Surrogate-model predictions for possibly hypothetical materials

Task: estimate the ML-r2SCAN+rVV10 with HSE06 band edges result for a tetragonal Ta3B2 (110) contact to trigonal Cs2PtC2 (10-10) (remark: this method failed a lab check).
Answer: n-type Schottky barrier 1.0 eV

Task: estimate the ML-r2SCAN+rVV10 with HSE06 band edges result for a hexagonal dysprosium (0001) contact to GaBP2 (100) (P-4m2) [zincblende (110)] (remark: this method failed a lab check; 4f levels left out).
Answer: n-type Schottky barrier 0.9 eV

Q: What does ML-r2SCAN+rVV10 with HSE06 band edges give for a hexagonal niobium diboride (10-11) contact to monoclinic lutetium pyrosilicate (110) (remark: this method failed a lab check)?
A: The n-type Schottky barrier is 2.2 eV.

Q: What does ML-r2SCAN+rVV10 with HSE06 band edges give for an orthorhombic Cr3C (011) contact to orthorhombic AgCd2GaS4 (100) (remark: this method failed a lab check)?
A: The n-type Schottky barrier is 0.3 eV.

Q: What does ML-r2SCAN+rVV10 with HSE06 band edges give for a cubic actinium dihydride (110) contact to cubic rubidium chloride (100) (remark: this method failed a lab check)?
A: The n-type Schottky barrier is 0.4 eV.

Task: estimate the ML-r2SCAN+rVV10 with HSE06 band edges result for P63/mmc NbSe2(0001) on Pna21 MgGeN2(100) (remark: this method failed a lab check).
Answer: n-type Schottky barrier 2.6 eV

Task: estimate the ML-r2SCAN+rVV10 with HSE06 band edges result for Pnma Cr3C(001) on P63/mmc MnTe(0001) (remark: this method failed a lab check).
Answer: n-type Schottky barrier 0.9 eV

Q: What does ML-r2SCAN+rVV10 with HSE06 band edges give for P-6m2 MoC(10-10) on F-43m GaSb(111)B, fit 3 (remark: this method failed a lab check)?
A: The n-type Schottky barrier is 0.6 eV.